Machine-learning estimates, not calculations

Compound & Method & Remark & Work per unit area to separate the interface into two free surfaces [J/m²] \\
\hline
rhombohedral LaAlO₃(101̄4)/orthorhombic Sr₂SnS₄(100) interface & estimated r2SCAN+rVV10 & - & 0.7 \\
orthorhombic FeB(110)/hexagonal GdInO₃(101̄0) interface & estimated r2SCAN+rVV10 & this method failed a lab check: work of separation & 1.7 \\
tetragonal SrGa₄(103)/cubic Ir(110) interface & estimated r2SCAN+rVV10 & - & 3.6 \\
trigonal Ti₃O(101̄0)/rhombohedral Ti₅Al₂C₃(0001) interface & estimated r2SCAN+rVV10 & - & 3.5 \\
tetragonal Mo₃B₂(110)/bcc Ta(100) interface & estimated r2SCAN+rVV10 & - & 5.9 \\
cubic SrHg(111)/cubic Pd₃Sn(100) interface & estimated r2SCAN+rVV10 & - & 2.5 \\
tetragonal SrGa₄(103)/fcc Co(111) interface & estimated r2SCAN+rVV10 & - & 2.7 \\
hexagonal Hf(0001)/cubic HoTl(110) interface & estimated r2SCAN+rVV10 & - & 2.8 \\
spinel Mg₂GeO₄(110)/hexagonal SrP(101̄0) interface & estimated r2SCAN+rVV10 & - & 2.4 \\
tetragonal Y₂BiO₂(001)/PbFCl-type CaHBr(001) interface & estimated r2SCAN+rVV10 & this method failed a lab check: work of separation & 0.5 \\
Fdd2 Au2O3(110) on F-43m ZnS(110) & estimated r2SCAN+rVV10 & - & 1.8 \\
Im-3m Li(100) on Fm-3m LiF(100) & estimated r2SCAN+rVV10 & this method failed a lab check: work of separation & 0.4 \\